Approximate values: calculated results with some random noise added.

For the electron barrier from the first layer into the second for the InAlSb (In fraction 0.875)–Cd₀.₆₂₅Mg₀.₃₇₅Se₀.₁₂₅Te₀.₈₇₅ heterointerface on a (110) InSb substrate (remark: this method failed a lab check: barrier for electrons), the approximate HSE06 with spin–orbit coupling value is 0.59 eV.
For a system consisting of K0.5Ag0.5Nb0.5Sb0.5O3/PbZrO3 on NdScO3(001) (remark: this method failed a lab check: barrier for electrons), the approximate dielectric-dependent hybrid with spin–orbit coupling electron barrier from the first layer into the second is about 0.39 eV.
Property: electron barrier from the first layer into the second; system: the KTa₀.₇₅Nb₀.₂₅O₃–LaScO₃ heterointerface on a (001) KTa₀.₇₅Nb₀.₂₅O₃ substrate (remark: this method failed a lab check: barrier for electrons); approximate dielectric-dependent hybrid with spin–orbit coupling value: 2.8 eV.
The approximate HSE06 with spin–orbit coupling electron barrier from the first layer into the second for the Zn₀.₉₃₇₅Cd₀.₀₆₂₅Se₀.₁₈₇₅Te₀.₈₁₂₅–Hg₀.₃₇₅Cd₀.₆₂₅S₀.₆₂₅Se₀.₀₆₂₅Te₀.₃₁₂₅ heterointerface on a (001) GaSb substrate is about -1.52 eV.
Density functional theory with approximate dielectric-dependent hybrid with spin–orbit coupling puts the electron barrier from the first layer into the second for the β-(Al₀.₃₇₅Ga₀.₆₂₅)₂O₃–β-AlGaO₃ heterointerface on a (010) β-Ga₂O₃ substrate at 0.2 eV.
Going by approximate HSE06 with spin–orbit coupling, the electron barrier from the first layer into the second for the SiGe (Ge fraction 0.375)–SiGe (Ge fraction 0.1875) heterointerface on a (001) Ge substrate should be about -0.01 eV.
According to approximate HSE06 with spin–orbit coupling, the electron barrier from the first layer into the second for the CdZnO (Cd fraction 0.125)–Mg₀.₁₂₅Cd₀.₁₈₇₅Zn₀.₆₈₇₅O heterointerface on a (101̄0) ZnO substrate equals 0.0 eV.
Entry for Hg0.1875Cd0.1875Mg0.625S0.5Se0.1875Te0.3125/Cd0.875Mg0.125S on InP(001): approximate HSE06 with spin–orbit coupling electron barrier from the first layer into the second = about -0.37 eV.
The approximate HSE06 with spin–orbit coupling prediction for the electron barrier from the first layer into the second of In0.3125Ga0.6875Sb/In0.625Ga0.375As0.75Sb0.25 on GaSb(001) is about -0.6 eV.
If you need the electron barrier from the first layer into the second for the ZnCdSe (Zn fraction 0.8125)–ZnSTe (Te fraction 0.3125) heterointerface on a (110) GaAs substrate, approximate HSE06 with spin–orbit coupling gives 0.2 eV.
Note that the approximate HSE06 with spin–orbit coupling electron barrier from the first layer into the second for the InGaN (In fraction 0.1875)–AlGaN (Al fraction 0.5) heterointerface on a (101̄0) GaN substrate is 0.9 eV.
